Estimates for ideal, clean interfaces

Calculations on body-centered tetragonal In(001) deposited on tetragonal Sn(110) with surrogate r²SCAN+rVV10 yield a work of separation of 1.01 J/m².
Calculations on Fm-3m Ca(100) on I-42d CaGeN2(001) with surrogate r²SCAN+rVV10 (remark: this method failed a lab check: work of separation) yield a work of separation of 2.47 J/m².
With surrogate r²SCAN+rVV10, we obtain for tetragonal Ba<sub>3</sub>In<sub>2</sub>O<sub>6</sub>(001) deposited on monoclinic TiS<sub>3</sub>(001) a work of separation of 0.38 J/m².
With surrogate r²SCAN+rVV10, we obtain for tetragonal Ti<sub>4</sub>O<sub>5</sub>(100) deposited on cubic ZrRu(111) a work of separation of 3.57 J/m².
Calculations on MAX-phase Ti<sub>2</sub>AlN(10-10) deposited on trigonal TiSe<sub>2</sub>(0001) with surrogate r²SCAN+rVV10 yield a work of separation of 1.06 J/m².
Calculations on rhombohedral LaCuO<sub>3</sub>(11-20) deposited on face-centered cubic Ag(110) with surrogate r²SCAN+rVV10 yield a work of separation of 1.54 J/m².
Calculations on hexagonal NbSe<sub>2</sub>(0001) deposited on cubic Nb<sub>3</sub>Pt(100) with surrogate r²SCAN+rVV10 yield a work of separation of 2.31 J/m².
With surrogate r²SCAN+rVV10, we obtain for rhombohedral Al<sub>4</sub>C<sub>3</sub>(0001) deposited on trigonal Cs<sub>2</sub>PtC<sub>2</sub>(10-10) a work of separation of 0.38 J/m².
Calculations on trigonal CaMg<sub>2</sub>Bi<sub>2</sub>(0001) deposited on cubic Cs<sub>2</sub>PbCl<sub>6</sub>(111) with surrogate r²SCAN+rVV10 yield a work of separation of 1.24 J/m².
Calculations on wurtz-stannite Cu<sub>2</sub>CdSiS<sub>4</sub>(010) deposited on orthorhombic CuSbS<sub>2</sub>(001) with surrogate r²SCAN+rVV10 yield a work of separation of 0.76 J/m².
With surrogate r²SCAN+rVV10, we obtain for B-ended ZrB<sub>2</sub>(0001) (aluminium diboride structure) covered by V(110) (remark: this method has passed no lab check, and failed one on pairs that react) a work of separation of 6.8 J/m².
Calculations on cubic NbO(100) deposited on tetragonal BaCu<sub>2</sub>O<sub>2</sub>(001) with surrogate r²SCAN+rVV10 (remark: this method failed a lab check: work of separation) yield a work of separation of 1.96 J/m².
Calculations on cubic MgAu(100) deposited on cubic InSb(100) with surrogate r²SCAN+rVV10 (remark: this method failed a lab check: work of separation) yield a work of separation of 1.5 J/m².
With surrogate r²SCAN+rVV10, we obtain for cubic HfB<sub>12</sub>(110) deposited on cubic TmAu(110) a work of separation of 3.64 J/m².
With surrogate r²SCAN+rVV10, we obtain for α-Ta(100) deposited on tetragonal CuBSe<sub>2</sub>(103) (remark: this method failed a lab check: work of separation) a work of separation of 2.72 J/m².
With surrogate r²SCAN+rVV10, we obtain for orthorhombic IrSi(101) deposited on cubic YMg(110) a work of separation of 3.23 J/m².
With surrogate r²SCAN+rVV10, we obtain for orthorhombic YF<sub>3</sub>(010) deposited on cubic Xe(110) a work of separation of 0.16 J/m².
With surrogate r²SCAN+rVV10, we obtain for cubic MgPd(100) deposited on tetragonal MoO<sub>2</sub>(001) a work of separation of 2.1 J/m².
With surrogate r²SCAN+rVV10, we obtain for P6/mmm TiB2(0001) on Fm-3m Co2MnSi(211) a work of separation of 4.88 J/m².
With surrogate r²SCAN+rVV10, we obtain for fluorite-type NiSi<sub>2</sub>(111) deposited on fluorite-type DyH<sub>2</sub>(111) a work of separation of 2.56 J/m².
With surrogate r²SCAN+rVV10, we obtain for MAX-phase Zr<sub>2</sub>InN(0001) deposited on trigonal MgAl<sub>2</sub>C<sub>2</sub>(0001) (remark: this method failed a lab check: work of separation) a work of separation of 3.5 J/m².
Calculations on Cmcm ZrGe2(010) on I4/mmm BaO2(001) with surrogate r²SCAN+rVV10 (remark: this method failed a lab check: work of separation) yield a work of separation of 4.12 J/m².
Calculations on tetragonal FePt(100) deposited on D88 Ti<sub>5</sub>Si<sub>3</sub>(0001) with surrogate r²SCAN+rVV10 yield a work of separation of 4.48 J/m².
With surrogate r²SCAN+rVV10, we obtain for tetragonal AlInAs<sub>2</sub>(100) [zincblende (110)] deposited on tetragonal BaWO<sub>4</sub>(001) a work of separation of 0.9 J/m².